README: all listed values are machine-learned estimates of what the stated method would give and should not be cited as calculations or measurements. Some random noise has been added.

As for the Si_O–Nbᵢ pair in ceria (cerium dioxide) (Fm3̄m), the association energy (neutral defects, positive means attraction) with ML-hybrid DFT (HSE06) comes out at about 0.6 eV.
ML-r2SCAN+rVV10 | the TiN(001)-on-zinc blende-structured SiC(110) interface carrying S at a coverage of 0.12 ML (remark: this method failed its lab check) | relaxed work of separation | 1.0 J/m^2
With ML-r2SCAN+rVV10, the relaxed interfacial work of separation for Sn(100) on TiSi(210) with O at a coverage of 0.88 ML where the two meet (remark: this method has passed no lab check, and failed one on pairs that react) is 0.6 J/m^2.
The ML-DFT (r2SCAN) data give the segregation energy (energy change on moving the dopant from inside the semiconductor to its most stable interface site) for the RhSi (FeSi type)/Si(100) interface with substitutional In on the Si site (remark: an idealized interface) as -1.9 eV.
ML-DFT (r2SCAN) puts the film-substrate work of separation (including relaxation, with the impurity remaining on the surface where it is more stable) for Li(110) on TaN-terminated Ta2N(-12-11) with 0.83 ML of Cl where the two meet (remark: not checked against measurements) at about 0.87 J/m^2.
At the ML-DFT (r2SCAN) level, the work of adhesion (energy per area to part the interface into relaxed surfaces, leaving the impurity where the energy is lower) for Ta2O5(111) coated with In(101), with B at a dose of 1.1e15 cm^-2 at the boundary (remark: not checked against measurements) is about 0.69 J/m^2.
Note that the ML-hybrid DFT (HSE06) binding energy of the complex for neutral defects (isolated defects minus complex) for an Ag interstitial adjacent to a substitutional Ga atom in diamond cubic silicon (#227) is about 1.64 eV.
The complex binding energy (neutral pair from neutral constituents, positive if bound) obtained with ML-hybrid DFT (HSE06) for Sc_{Al}-P_{O} in θ-Al₂O₃ is 0.0 eV.
The total binding energy (neutral cluster relative to all its separate neutral parts, positive if bound) obtained with ML-hybrid DFT (HSE06) for a vacancy with one In and two N on neighbouring lattice sites in diamond-cubic Ge is about 4.54 eV.
The short answer is that the ML-r2SCAN+rVV10 interfacial work of separation for Fe(110) in contact with BaO-terminated BaTiO3(001) across an interface containing Ti impurities at 9.5e14 cm⁻² (remark: this method failed a lab check: a work of adhesion's change between two substrates) is 1.1 J/m^2.
Going by ML-DFT (r2SCAN), the interfacial segregation energy for Al on a host lattice site located at the Si(100)/Ca5Ge3 boundary (remark: an idealized interface) should be -0.9 eV.
System: Pt(001) bonded to Pd-terminated PdCoO2(0001) with Ti impurities at 1.2e15 cm⁻² in between (remark: this method has passed no lab check, and failed one on pairs that react); functional: ML-r2SCAN+rVV10; impurity-modified work of separation: about 6.7 J/m^2.
ML-DFT (r2SCAN) puts the interface segregation energy for Te substituting for Si in the interfacial region of TaB2/Si(100) (remark: an idealized interface) at -1.1 eV.
Modelling Ag at an interstitial site at the Si(111) face beneath a layer of Cr (remark: an idealized interface) with ML-DFT (r2SCAN), one finds that the segregation energy is about -1.8 eV.
